Estimated by a model fitted to DFT

Calculations on a film of cubic NdB6(111) on cubic AlAs(110) with ML-r2SCAN+rVV10 (remark: this method failed a lab check: work of separation) yield a work of separation of 0.86 J/m2.

Calculations on I41md NbP(101) on P21/c NdPO4(010) with ML-r2SCAN+rVV10 (remark: this method failed a lab check: work of separation) yield a work of separation of 0.83 J/m2.

Calculations on R-3c InF3(10-14) on Pna21 ZnSiN2(010) with ML-r2SCAN+rVV10 yield a work of separation of 2.08 J/m2.

With ML-r2SCAN+rVV10, we obtain for a film of hexagonal AuSn(10-10) on cubic Ni3Si(111) a work of separation of 2.17 J/m2.

Calculations on a film of hexagonal Zn(10-10) on tetragonal TiAl3(101) with ML-r2SCAN+rVV10 yield a work of separation of 2.59 J/m2.

Calculations on a film of hexagonal Ti2AlN(0001) on tetragonal BiOCl(001) with ML-r2SCAN+rVV10 (remark: this method failed a lab check: work of separation) yield a work of separation of 1.79 J/m2.

With ML-r2SCAN+rVV10, we obtain for a film of orthorhombic Pd3S(110) on tetragonal FeNi(001) a work of separation of 3.75 J/m2.

Calculations on I4/mmm HfH2(112) on Im-3m Cr(110) with ML-r2SCAN+rVV10 yield a work of separation of 2.84 J/m2.